Estimates from a network trained on simulations (not first-principles results).

We ran ML-r2SCAN meta-GGA on ZrRbFrTe3 (No. 14) (temperature: 300) and found that its r2SCAN-BTE orientationally averaged lattice thermal conductivity at room temperature in the isotopically pure limit is 0.31 W/m·K.

We ran ML-r2SCAN meta-GGA on rubidium carnallite (RbMgCl3·6H2O) and found that its r2SCAN-BTE orientationally averaged lattice thermal conductivity at room temperature in the isotopically pure limit is 1.1 W/m·K.

We ran ML-r2SCAN meta-GGA on Ti3Na2Se7 (No. 11) and found that its r2SCAN-BTE orientationally averaged lattice thermal conductivity at room temperature in the isotopically pure limit is 0.9 W/m·K.

We ran ML-r2SCAN meta-GGA on ordered GaSb0.125As0.875 (No. 216) (temperature: 300 K) and found that its phonon thermal conductivity of the isotopically pure crystal is 30 W/m·K.

When TaLiTeO6 (No. 163) (temperature: 300) is calculated with ML-r2SCAN meta-GGA, the r2SCAN-BTE orientationally averaged lattice thermal conductivity at room temperature in the isotopically pure limit is 4 W/m·K.

When ZrRb2P2Se6 (No. 147) (temperature: 300 K) is calculated with ML-r2SCAN+rVV10, the phonon thermal conductivity of the isotopically pure crystal is 0.6 W/m·K.

When Mn3Zn2O8 (No. 186) (temperature: 300 K) is calculated with ML-r2SCAN+U, the phonon thermal conductivity of the isotopically pure crystal is 14 W/m·K.

When Zn2Ba2O5 (No. 55) (temperature: 300 K) is calculated with ML-r2SCAN+U, the phonon thermal conductivity of the isotopically pure crystal is 2.6 W/m·K.

When ZnCa4Se5 (C2/m) (at 300 K) is calculated with ML-r2SCAN+rVV10, the phonon thermal conductivity of the isotopically pure crystal is 2.4 W/m·K.

When CdMgSrSb2 (No. 62) (temperature: 300) is calculated with ML-r2SCAN meta-GGA, the r2SCAN-BTE orientationally averaged lattice thermal conductivity at room temperature in the isotopically pure limit is 0.9 W/m·K.

When Sr6Tl6Zn3Si3Se14S3 (P-1) (at 300 K) is calculated with ML-r2SCAN meta-GGA, the phonon thermal conductivity of the isotopically pure crystal is 0.32 W/m·K.

We ran ML-r2SCAN meta-GGA on K6NiCl8 (Fm-3m) and found that its r2SCAN-BTE orientationally averaged lattice thermal conductivity at room temperature in the isotopically pure limit is 1.2 W/m·K.

When bismuth arsenate (BiAsO4) (No. 13) (temperature: 300 K) is calculated with ML-r2SCAN meta-GGA, the phonon thermal conductivity of the isotopically pure crystal is 4 W/m·K.

When AlLiSi2As4 (No. 31) (temperature: 300) is calculated with ML-r2SCAN meta-GGA, the r2SCAN-BTE orientationally averaged lattice thermal conductivity at room temperature in the isotopically pure limit is 24 W/m·K.

When ordered Mg0.5Cd0.5SiSb2 (No. 82) is calculated with ML-r2SCAN meta-GGA, the r2SCAN-BTE orientationally averaged lattice thermal conductivity at room temperature in the isotopically pure limit is 7 W/m·K.

When NdAs7O19 (P1) (temperature: 300) is calculated with ML-r2SCAN meta-GGA, the r2SCAN-BTE orientationally averaged lattice thermal conductivity at room temperature in the isotopically pure limit is 3.0 W/m·K.

We ran ML-r2SCAN meta-GGA on LuYMgS4 (P1) (temperature: 300) and found that its r2SCAN-BTE orientationally averaged lattice thermal conductivity at room temperature in the isotopically pure limit is 5 W/m·K.

We ran ML-r2SCAN meta-GGA on AlGd3O6 (No. 36) (temperature: 300 K) and found that its phonon thermal conductivity of the isotopically pure crystal is 5 W/m·K.

When cobalt(II) fluoride (CoF2) (No. 205) (temperature: 300 K) is calculated with ML-r2SCAN meta-GGA, the phonon thermal conductivity of the isotopically pure crystal is 6 W/m·K.

When Be3CsGeP (No. 129) (temperature: 300) is calculated with ML-r2SCAN meta-GGA, the r2SCAN-BTE orientationally averaged lattice thermal conductivity at room temperature in the isotopically pure limit is 7 W/m·K.

We ran ML-r2SCAN+rVV10 on Cd2HgSe3 (No. 4) (temperature: 300) and found that its r2SCAN-BTE orientationally averaged lattice thermal conductivity at room temperature in the isotopically pure limit is 0.7 W/m·K.

When SnPbZn2Cs4 (No. 38) (temperature: 300) is calculated with ML-r2SCAN meta-GGA, the r2SCAN-BTE orientationally averaged lattice thermal conductivity at room temperature in the isotopically pure limit is 0.4 W/m·K.

When Cu3K2Ge3O4N4 (No. 17) (temperature: 300) is calculated with ML-r2SCAN meta-GGA, the r2SCAN-BTE orientationally averaged lattice thermal conductivity at room temperature in the isotopically pure limit is 2.5 W/m·K.

When La3AsTe3 (P21/m) is calculated with ML-r2SCAN+rVV10, the r2SCAN-BTE orientationally averaged lattice thermal conductivity at room temperature in the isotopically pure limit is 2.4 W/m·K.